{"formula": "PdIr2Pt", "sg": "R3m, rhombohedral", "xc": "ML-DFT-r2SCAN", "estimated bandgap [eV]": 0.00}
{"formula": "YZn2Ga3", "sg": "P-1, triclinic", "xc": "ML-DFT-r2SCAN", "plasma frequency [eV]": 4.28}
{"formula": "Pd2GaSn3", "sg": "R3m, rhombohedral", "xc": "ML-DFT-r2SCAN", "shear modulus [GPa]": 23.2}
{"formula": "MgZn", "sg": "Pm-3m", "xc": "ML-DFT-r2SCAN", "bulk modulus B0 [GPa]": 57}
{"formula": "amorphous Al-Si-Y-Sc-O (cation ratio Al:Si:Y:Sc = 43:37:11:9)", "xc": "ML-DFT-HSE06", "remark": "a learned potential made the glass", "estimated bandgap energy with band tails included [eV]": 5.64}
{"formula": "AuGa in contact with Ge(110)", "xc": "ML-DFT-r2SCAN", "interface energy per unit area [J/m²]": 0.66}
{"formula": "Ca3Mn3(AsO4)4", "sg": "P21/c", "xc": "ML-DFT-HSE06", "estimated bandgap [eV]": 3.60}
{"formula": "Na15YSc3In3Te6O12", "sg": "P212121", "case": "Mg on Sc's site", "xc": "ML-DD-RSH-CAM", "remark": "further charges may be stable", "(1+/0) thermodynamic transition level above the valence band edge [eV]": 0.38}
{"formula": "amorphous tungsten-germanium-tellurium-selenium (9 at.% W, 7 at.% Ge, 64 at.% Te and 20 at.% Se)", "xc": "ML-r2SCAN+rVV10", "remark": "a learned potential made the glass", "E_form [eV atom⁻¹]": -0.01}
{"formula": "R-3m NaInSe2(10-14) grown on P63mc ZnO(11-20)", "xc": "ML-r2SCAN+rVV10 with HSE06 band edges", "valence band step from ZnO to NaInSe2 [eV]": 0.87}
{"formula": "Zr2Ti2AgPt3Au", "sg": "I4mm, tetragonal", "xc": "ML-DFT-r2SCAN", "estimated bandgap [eV]": 0.00}
{"formula": "amorphous cobalt-chromium-niobium-silicon (19 at.% Co, 15 at.% Cr, 10 at.% Nb and 56 at.% Si)", "xc": "ML-DFT-r2SCAN", "remark": "a learned potential made the glass", "mass per unit volume [g cm⁻³]": 5.80}
{"formula": "amorphous germanium-antimony-tellurium-selenium (11 at.% Ge, 9 at.% Sb, 9 at.% Te and 71 at.% Se)", "xc": "ML-r2SCAN+D3", "remark": "a learned potential made the glass", "E_form [eV atom⁻¹]": -0.05}
{"formula": "CaAs3N6", "sg": "Immm", "case": "(011) surface", "xc": "ML-DFT-r2SCAN", "work function [eV]": 5.42}
{"formula": "YNb2Fe2(001) surface", "sg": "I4/mmm, tetragonal", "xc": "ML-DFT-r2SCAN", "γ_surf [J/m²]": 1.83}
{"formula": "NiPd6Zn5", "sg": "Cmmm, orthorhombic", "xc": "ML-DFT-HSE06", "estimated bandgap [eV]": 0.00}